Estimates for ideal, clean interfaces

compound; functional; remark; result
SiC(110) (zinc blende type) with a Ce(111) overlayer; ML-predicted r²SCAN+rVV10; this method failed its lab check; work of interfacial separation per unit area 3.27 J m-2
tetragonal InBi(001)/fcc Pb(100); ML-predicted r²SCAN+rVV10; -; interface separation energy 0.65 J m-2
cubic Fe4N(110)/bcc Mo(111); ML-predicted r²SCAN+rVV10; -; interface separation energy 4.86 J m-2
D022 NbGa3(101)/cubic Mg2Sn(110); ML-predicted r²SCAN+rVV10; this method failed a lab check: work of separation; interface separation energy 1.81 J m-2
cubic FeRh(100)/cubic ScNiBi(110); ML-predicted r²SCAN+rVV10; this method failed a lab check: work of separation; interface separation energy 2.59 J m-2
SiO2(0001) (quartz type) with a RuAl(110) overlayer; ML-predicted r²SCAN+rVV10; this method failed a lab check: a work of adhesion's change between two substrates; work of interfacial separation per unit area 0.32 J m-2
cubic GaP(100)/perovskite KTaO3(110); ML-predicted r²SCAN+rVV10; -; interface separation energy 0.94 J m-2
β-YF3-structured YF3(001) with a Pt(001) overlayer; ML-predicted r²SCAN+rVV10; this method failed a lab check: a work of adhesion's change between two substrates; work of interfacial separation per unit area 0.69 J m-2
Fm-3m ThN(111) on Pm-3m YPt3(111); ML-predicted r²SCAN+rVV10; -; interface separation energy 3.97 J m-2
tetragonal Ti5Si4(001)/rhombohedral Pt3Te4(0001); ML-predicted r²SCAN+rVV10; -; interface separation energy 1.8 J m-2
cubic ScAl3(110)/hexagonal SrAg5(0001); ML-predicted r²SCAN+rVV10; -; interface separation energy 1.97 J m-2
cubic VH2(110)/tetragonal NbAs(001); ML-predicted r²SCAN+rVV10; -; interface separation energy 3.59 J m-2
hexagonal Hf(10-11)/α2-Ti3Al(20-21); ML-predicted r²SCAN+rVV10; -; interface separation energy 4.02 J m-2
Pa-3 ZnSe2(100) on P213 FeSi(100); ML-predicted r²SCAN+rVV10; -; interface separation energy 1.95 J m-2
TiSi-ended Mn5Si3-structured Ti5Si3(10−11) with a Sr(111) overlayer; ML-predicted r²SCAN+rVV10; this method has passed no lab check, and failed one on pairs that react; work of interfacial separation per unit area 1.76 J m-2
Fm-3m RbI(100) on C2/c BiVO4(010); ML-predicted r²SCAN+rVV10; -; interface separation energy 0.53 J m-2